{"compound": "VSi2(11−21)/RuAl(110) interface", "method": "ML-r²SCAN+rVV10", "remark": "this method failed a lab check", "work of separation W_sep [J m-2]": 4.1}
{"compound": "GaPO4(01−12)/Tl(0001) interface", "method": "ML-r²SCAN+rVV10", "remark": "this method failed a lab check", "work of separation W_sep [J m-2]": 0.6}
{"compound": "CaZrO3(001)/Sc(0001) interface", "method": "ML-r²SCAN+rVV10", "remark": "this method failed a lab check", "work of separation W_sep [J m-2]": 2.2}
{"compound": "BeO(11−20)/Cr(110) interface", "method": "ML-r²SCAN+rVV10", "remark": "this method failed a lab check", "work of separation W_sep [J m-2]": 1.1}
{"compound": "YF3(001)/Ba(110) interface", "method": "ML-r²SCAN+rVV10", "remark": "this method failed a lab check", "work of separation W_sep [J m-2]": 0.8}
{"compound": "Si-terminated CoSi(111)/Au(001) interface", "method": "ML-r²SCAN+rVV10", "remark": "this method failed a lab check", "work of separation W_sep [J m-2]": 2.7}
{"compound": "Rh(111) on MoC(10−10) (tungsten carbide structure)", "method": "ML-r²SCAN+rVV10", "remark": "this method failed a lab check", "work of separation W_sep [J m-2]": 5.2}
{"compound": "corundum-structured In2O3(01−12)/NiAl(110) interface", "method": "ML-r²SCAN+rVV10", "remark": "this method failed a lab check", "work of separation W_sep [J m-2]": 2.0}
{"compound": "B-terminated VB2(0001)/NiAl(110) interface", "method": "ML-r²SCAN+rVV10", "remark": "this method failed a lab check", "work of separation W_sep [J m-2]": 3.5}
{"compound": "Sb(0001) on LaScO3(100) (orthorhombic perovskite structure)", "method": "ML-r²SCAN+rVV10", "remark": "this method failed a lab check", "work of separation W_sep [J m-2]": 0.4}
{"compound": "diamond-structured C(111)/In(101) interface", "method": "ML-r²SCAN+rVV10", "remark": "this method failed a lab check", "work of separation W_sep [J m-2]": 0.6}
{"compound": "Y(0001) on ZrN(110) (rock salt structure)", "method": "ML-r²SCAN+rVV10", "remark": "this method failed a lab check", "work of separation W_sep [J m-2]": 3.4}
{"compound": "B-terminated HfB2(0001)/Au(111) interface", "method": "ML-r²SCAN+rVV10", "remark": "this method failed a lab check", "work of separation W_sep [J m-2]": 2.8}
{"compound": "LiF(110)/Ag(001) interface", "method": "ML-r²SCAN+rVV10", "remark": "this method failed a lab check", "work of separation W_sep [J m-2]": 0.5}
{"compound": "Ga(010) on LiGaO2(100) (β-NaFeO2 structure)", "method": "ML-r²SCAN+rVV10", "remark": "this method failed a lab check", "work of separation W_sep [J m-2]": 1.6}
{"compound": "Fe(110) on YVO4(100) (zircon structure)", "method": "ML-r²SCAN+rVV10", "remark": "this method failed a lab check", "work of separation W_sep [J m-2]": 1.3}
{"compound": "Pb(111) on NaTaO3(120) (orthorhombic perovskite structure)", "method": "ML-r²SCAN+rVV10", "remark": "this method failed a lab check", "work of separation W_sep [J m-2]": 0.3}
{"compound": "Mo2C(110)/Sb(0001) interface", "method": "ML-r²SCAN+rVV10", "remark": "this method failed a lab check", "work of separation W_sep [J m-2]": 2.2}
{"compound": "Pt3Sn(111) on MoO2(010) (tugarinovite structure)", "method": "ML-r²SCAN+rVV10", "remark": "this method failed a lab check", "work of separation W_sep [J m-2]": 0.9}
{"compound": "Y2Si2O7(111)/CuZn(110) interface", "method": "ML-r²SCAN+rVV10", "remark": "this method failed a lab check", "work of separation W_sep [J m-2]": 0.7}
{"compound": "ScN(001)/Al(111) interface", "method": "ML-r²SCAN+rVV10", "remark": "this method failed a lab check", "work of separation W_sep [J m-2]": 1.3}
{"compound": "CeO2(110)/Cu(001) interface", "method": "ML-r²SCAN+rVV10", "remark": "this method failed a lab check", "work of separation W_sep [J m-2]": 1.4}
{"compound": "VSi2(11−21)/Zn(0001) interface", "method": "ML-r²SCAN+rVV10", "remark": "this method failed a lab check", "work of separation W_sep [J m-2]": 1.9}
{"compound": "PtCoO2(11−20)/Sr(111) interface", "method": "ML-r²SCAN+rVV10", "remark": "this method failed a lab check", "work of separation W_sep [J m-2]": 3.1}